Machine-learning estimates for possibly hypothetical materials (not simulated directly)

With ML-r2SCAN, we obtain for CuCo3Nb2 (P-3m1) a Young's modulus (Y) of 186 GPa. With ML-r2SCAN, we obtain for Hf5Te3 (P63/mcm) a Young's modulus (Y) of 90 GPa. Calculations on CoFeSc4S6O2 (Aem2) with ML-r²SCAN+rVV10 yield a Young's modulus (Y) of 112 GPa. With ML-r²SCAN+U, we obtain for Zn2TaWO6 (P21/c) a Young's modulus (Y) of 215 GPa. Calculations on IrRhSr4 (P21/c) with ML-r2SCAN yield a Young's modulus (Y) of 36.6 GPa. With ML-r2SCAN, we obtain for BeCu4Y (P-6m2) a Young's modulus (Y) of 134 GPa. With ML-r2SCAN, we obtain for In3Hf2C5 (I23) a Young's modulus (Y) of 172 GPa. Calculations on NbPrI (P4/nmm) with ML-r²SCAN+D4 yield a Young's modulus (Y) of 51 GPa.